Surrogate-model predictions

{"formula": "Cmcm HfSi2(001) on Pnma PtGe(001)", "xc": "ML-predicted r2SCAN+rVV10", "work of interfacial separation [J/m^2]": 2.22}
{"formula": "hexagonal PtSn (10-11)/orthorhombic zinc orthostannate (001) [spinel (100)] interface", "xc": "ML-predicted r2SCAN+rVV10", "remark": "this method failed a lab check: work of separation", "work of interfacial separation [J/m^2]": 1.64}
{"formula": "rhombohedral nickel carbide (01-12)/rhombohedral Bi2GeTe4 (0001) interface", "xc": "ML-predicted r2SCAN+rVV10", "remark": "this method failed a lab check: work of separation", "work of interfacial separation [J/m^2]": 1.67}
{"formula": "monoclinic niobium diantimonide (001)/hexagonal tungsten mononitride (10-10) interface", "xc": "ML-predicted r2SCAN+rVV10", "work of interfacial separation [J/m^2]": 2.36}
{"formula": "trigonal SrMg2Bi2 (0001)/trigonal BaMg2P2 (0001) interface", "xc": "ML-predicted r2SCAN+rVV10", "work of interfacial separation [J/m^2]": 0.81}
{"formula": "cadmium (0001) in contact with C49-structured titanium disilicide (010)", "xc": "ML-predicted r2SCAN+rVV10", "remark": "this method has passed no lab check, and failed one on pairs that react", "work of separation (WoS) [J/m^2]": 1.46}
{"formula": "tetragonal CoPt (101)/cubic TbHg (111) interface", "xc": "ML-predicted r2SCAN+rVV10", "work of interfacial separation [J/m^2]": 3.37}
{"formula": "monoclinic Lu2WO6 (101)/cubic Cu3VS4 (110) interface", "xc": "ML-predicted r2SCAN+rVV10", "work of interfacial separation [J/m^2]": 0.96}
{"formula": "rhombohedral HgIn (01-12)/B2 ErMg (110) interface", "xc": "ML-predicted r2SCAN+rVV10", "work of interfacial separation [J/m^2]": 2.15}
{"formula": "tetragonal Mn2Au (103)/fcc platinum (110) interface", "xc": "ML-predicted r2SCAN+rVV10", "work of interfacial separation [J/m^2]": 4.18}
{"formula": "P4/mmm TiAlN2(001) [rock salt (100)] on C2/m CuNbO3(110)", "xc": "ML-predicted r2SCAN+rVV10", "remark": "this method failed a lab check: work of separation", "work of interfacial separation [J/m^2]": 1.83}
{"formula": "tetragonal Hf2Ge (112)/monoclinic zinc metasilicate (100) interface", "xc": "ML-predicted r2SCAN+rVV10", "remark": "this method failed a lab check: work of separation", "work of interfacial separation [J/m^2]": 2.79}
{"formula": "hexagonal tantalum disilicide (0001)/tetragonal zinc fluoride (101) interface", "xc": "ML-predicted r2SCAN+rVV10", "remark": "this method failed a lab check: work of separation", "work of interfacial separation [J/m^2]": 1.21}
{"formula": "hexagonal YCuO2 (11-20)/cubic germanium (110) interface", "xc": "ML-predicted r2SCAN+rVV10", "work of interfacial separation [J/m^2]": 1.04}
{"formula": "cubic Ta3Al2C (100)/fcc thorium (110) interface", "xc": "ML-predicted r2SCAN+rVV10", "work of interfacial separation [J/m^2]": 3.33}
{"formula": "rhombohedral nickel subsulfide (10-11)/monoclinic AlWO4 (20-1) interface", "xc": "ML-predicted r2SCAN+rVV10", "remark": "this method failed a lab check: work of separation", "work of interfacial separation [J/m^2]": 0.61}
{"formula": "antifluorite dirhodium phosphide (100)/fcc actinium (100) interface", "xc": "ML-predicted r2SCAN+rVV10", "work of interfacial separation [J/m^2]": 4.09}
{"formula": "hexagonal chromium aluminum carbide (0001)/cubic LaMg (111) interface", "xc": "ML-predicted r2SCAN+rVV10", "work of interfacial separation [J/m^2]": 2.98}
{"formula": "P-3m1 ZrS2(0001) on P21/c Ba2Bi2O5(011)", "xc": "ML-predicted r2SCAN+rVV10", "work of interfacial separation [J/m^2]": 0.4}
{"formula": "scandium (0001) in contact with B-terminated vanadium diboride (0001)", "xc": "ML-predicted r2SCAN+rVV10", "remark": "this method has passed no lab check, and failed one on pairs that react", "work of separation (WoS) [J/m^2]": 5.77}
{"formula": "Pm-3m MgAu(111) on Cmcm Pd3Te2(110)", "xc": "ML-predicted r2SCAN+rVV10", "work of interfacial separation [J/m^2]": 1.99}
{"formula": "hexagonal NbAu2 (11-20)/cubic HfRu (110) interface", "xc": "ML-predicted r2SCAN+rVV10", "work of interfacial separation [J/m^2]": 4.44}
{"formula": "lanthanum (111) in contact with Mo-terminated dimolybdenum boride (001)", "xc": "ML-predicted r2SCAN+rVV10", "remark": "this method has passed no lab check, and failed one on pairs that react", "work of separation (WoS) [J/m^2]": 3.07}
{"formula": "R-3m RbHoSe2(10-14) on Pna21 MgGeN2(010)", "xc": "ML-predicted r2SCAN+rVV10", "work of interfacial separation [J/m^2]": 0.78}
{"formula": "cubic YPt3 (111)/fcc silver (100) interface", "xc": "ML-predicted r2SCAN+rVV10", "work of interfacial separation [J/m^2]": 2.56}
{"formula": "orthorhombic dicobalt silicide (001)/cubic trivanadium silicide (100) interface", "xc": "ML-predicted r2SCAN+rVV10", "work of interfacial separation [J/m^2]": 4.43}
{"formula": "cubic titanium carbide (100)/orthorhombic calcium chloride (110) interface", "xc": "ML-predicted r2SCAN+rVV10", "remark": "this method failed a lab check: work of separation", "work of interfacial separation [J/m^2]": 0.31}
{"formula": "cubic beryllium selenide (100)/cubic lithium selenide (111) interface", "xc": "ML-predicted r2SCAN+rVV10", "work of interfacial separation [J/m^2]": 0.78}
{"formula": "I4/mmm ZrAl3(101) on P63/mmc Ti2InN(0001)", "xc": "ML-predicted r2SCAN+rVV10", "work of interfacial separation [J/m^2]": 3.69}
{"formula": "silver (001) in contact with Ti-terminated pentatitanium trisilicide (10−11)", "xc": "ML-predicted r2SCAN+rVV10", "remark": "this method has passed no lab check, and failed one on pairs that react", "work of separation (WoS) [J/m^2]": 2.67}
{"formula": "R-3m LiPb(11-20) on Pm-3m Sc3InN(110)", "xc": "ML-predicted r2SCAN+rVV10", "work of interfacial separation [J/m^2]": 1.54}
{"formula": "cubic calcium (100)/cubic Co2MnGa (100) interface", "xc": "ML-predicted r2SCAN+rVV10", "work of interfacial separation [J/m^2]": 2.59}